According to ML-r2SCAN+rVV10 with HSE06 band edges, AgBr(100)/trigonal Pr2O3(0001) (remark: 4f levels left out) has an Ev(AgBr) - Ev(Pr2O3) of 0.92 eV. According to ML-r2SCAN+rVV10 with HSE06 band edges, Pn-3m SiC2N4(110) on Fd-3m La2Zr2O7(110) has an Ev(SiC2N4) - Ev(La2Zr2O7) of -0.04 eV. At the ML-r2SCAN+rVV10 with HSE06 band edges level, PbS(100)/CaIn2P2(10-10) shows an Ev(PbS) - Ev(CaIn2P2) of -1.26 eV. According to ML-r2SCAN+rVV10 with HSE06 band edges, GaP(100)/SrMoO4(112) has an Ev(GaP) - Ev(SrMoO4) of 4.02 eV.